Machine-learning estimates, not calculations

diamond, Sc_C substitutional defect as a nearest neighbour of Si occupying one C site / ML-predicted HSE06 (remark: shallow levels aren't counted) / +1/0 charge-state transition energy above the VBM: 2.56 eV